Estimates for ideal, clean interfaces

Q: What does ML-predicted r2SCAN+rVV10 give for the ScPt(110)/La2TiO5(100) interface (remark: this method failed a lab check: work of separation)?
A: The work of interfacial separation is 1.8 J m⁻².